compound, space group, method, vibrational free energy (200 K) [meV/atom]
lithium metaborate, R-3m, ML-DFT (r2SCAN), 107
AsBiIn2O8, Cmmm, ML-DFT (r2SCAN), 55
Au3NbSe2S2, Cmm2, ML-DFT (r2SCAN), -5
As2BaMg2, P-3m1, ML-r²SCAN+rVV10, 8
Cu3La, R-3m, ML-DFT (r2SCAN), -8
Cs2Li2O4Si, P-1, ML-DFT (r2SCAN), 51
CaMg4O5, C2/m, ML-r²SCAN+U, 62
B5KO9Sr, P21/c, ML-DFT (r2SCAN), 106
Al4HgTe8Zn, P1, ML-r²SCAN+rVV10, -6
Ag2BeS4Si, I-4, ML-r²SCAN+rVV10, 27
BiLi2MoO8P, Ibca, ML-DFT (r2SCAN), 65
CaMgY, P4/nmm, ML-DFT (r2SCAN), -4
zinc pyroarsenate, C2/m, ML-r²SCAN+rVV10, 59
BRbS2, P63/mmc, ML-DFT (r2SCAN), 29
Cr2H6In3KO14, R-3m, ML-DFT (r2SCAN), 114
strontium iodide, P-62m, ML-r²SCAN+rVV10, -34
AsK2LiO4, P212121, ML-DFT (r2SCAN), 47
lanthanum fluoride selenide, P63/mmc, ML-DFT (r2SCAN), 7
Eu2Sb2Zn, P21, ML-DFT (r2SCAN), -21
AlO6RhSr3, R-3c, ML-DFT (r2SCAN), 50
Cd4Mg3Se16Zn9, P-43m, ML-r²SCAN+rVV10, 0
S2SeSr3, P-3m1, ML-r²SCAN+rVV10, 2
Ba3GaIr2LaO12, R3m, ML-DFT (r2SCAN), 42
Sr2PrTaO6, P-1, ML-DFT (r2SCAN), 38